Calculated results with some random noise added

{"formula": "low quartz (silica)", "case": "interstitial hydrogen paired with a magnesium substitutional on silicon", "xc": "approximate HSE06 hybrid DFT", "remark": "the host may rearrange around Mg_Si–H_i(+2); the host may rearrange around Mg_Si(+1); a lower state of Mg_Si(+1) may be missing", "binding energy Eb (Mg(Si)¹⁺ + Hᵢ¹⁺ → (Mg(Si)-Hᵢ)²⁺, isolated defects minus complex) [eV]": 1.1}
{"formula": "hafnium oxide", "sg": "#29", "case": "titanium substitutional on hafnium paired with a strontium substitutional on hafnium", "xc": "approximate HSE06 hybrid DFT", "binding energy Eb (Sr(Hf)²⁻ + Ti(Hf)²⁻ → (Sr(Hf)-Ti(Hf))⁴⁻, isolated defects minus complex) [eV]": -0.58}